A fitted model's guesses for real and hypothetical materials (not first-principles results):

crystal	symmetry	case	method	remark	result
interface between Pd(001) and diamond-type C(001)	-	-	ML-r2SCAN+rVV10 with HSE06 band edges	-	electron barrier 4.46 eV
Mg₁₅La₂Si₂	No. 8	-	ML-r2SCAN	-	plasma frequency 2.57 eV
Ga₂Zr(10-10)	No. 180	-	ML-r2SCAN	-	work function 3.92 eV
Zn5Si3As8	P21	As vacancy	ML-DD-RSH-CAM	further charges may be stable	transition level above valence band (0/-1) 0.71 eV